Crystal & Functional & φ$_{Bn}$ [eV] \\
\hline
Ce(001)/rock salt-type KBr(001) & ML-r²SCAN+rVV10 with HSE06 band edges & 0.96 \\
Tl(0001) on V2O5(001) (shcherbinaite structure) & ML-r²SCAN+rVV10 with HSE06 band edges & 0.54 \\
La(111)/ZrO$_2$(210) (polar orthorhombic hafnia type) & ML-r²SCAN+rVV10 with HSE06 band edges & 0.97 \\
Li(110)/andalusite-type Al$_2$SiO$_5$(001) & ML-r²SCAN+rVV10 with HSE06 band edges & 1.92 \\